Learned estimates of DFT results for real and hypothetical materials (not simulated directly).

Ca3Ag4Ge6 (P21/m), (20-1) surface
functional: ML-r2SCAN
workfunction: 3.9 eV

Au(100)–PbI2 monolayer interface
functional: ML-r2SCAN+rVV10
unrelaxed work of adhesion: 0.4 J/m^2